Values estimated by a neural network for possibly hypothetical materials (not simulated directly):

## PdSB in P-3m1
ML-r2SCAN+rVV10 results
bulk modulus: 75 GPa

## Hf$_{2}$TaC$_{3}$ in Immm
ML-DFT (r2SCAN) results
bulk modulus: 282 GPa